Estimates, from a fitted model

For each compound: ML-estimated stiffness coefficient C12 [gigapascals]; ML-estimated thermal conductivity [W/(m K)]; ML-estimated θ_D [kelvins]; ML-estimated average volume per atom [Å³]; ML-estimated melting point [K]
YCr | 32.0, 5.9, 256, 22, 1400
Co0.049Mn0.931Mg0.01Ca0.01CO3 | 98, 4.09, 522, 10.4, 1300
Fe2.31Ni1.69 | 126, 71, 383, 11.7, 1500
Ga2 Ni1 S6 | 32.7, 4.59, 288, 19.8, 1100
Mo5 Sb2 Sn1 | 130, 14.2, 344, 17.6, 1800
Fe2 H2 La2 O7 | 116, 3.89, 421, 11.4, 1400
Fe2.925Ca0.081Mg0.069Al1.9Si2.85Ge0.15O12 | 111, 4.11, 709, 9.6, 1700
As1 Cs1 S3 | 5.6, 0.99, 148, 30, 690
C1 Mo1 | 225, 130, 756, 10.3, 2900
Fe4 Li1 | 84, 37.3, 411, 12.1, 1400
Sn0.363Cr0.847Te2 | 24.4, 1.43, 177, 27, 1100
Fe1 Pd3 Tb2 | 87, 11.6, 222, 18.4, 1400
Dy2 S5 Ti1 | 58, 1.38, 336, 19.3, 1700
Hf0.97Nb0.03C0.98 | 104, 32.6, 564, 12.7, 4100
Mo3Ti7 | 117, 13.9, 311, 16.6, 1800
Mg1 Si2 | 52, 15.0, 462, 20, 1100
Cl6 Pt1 Zn1 | 11.9, 1.44, 193, 23, 600
As1 H4 O4 Re1 (I4_1/a) | 17.9, 2.13, 236, 11.6, 540
Lu2 Pd17 | 133, 48.9, 266, 15.6, 1800
Gd1 O8 Tb1 V2 | 47.7, 6.6, 399, 13.7, 1900
Co10 Dy1 La1 | 94, 14.4, 306, 14.4, 1500
Co1 Mg3 (I-4m2) | 43.9, 23.3, 395, 18.4, 980
Mo3Sb3.94Te3.06 (Im-3m) | 64, 3.31, 276, 23, 1500
La1 Ta1 | 49.3, 12.9, 159, 27, 1700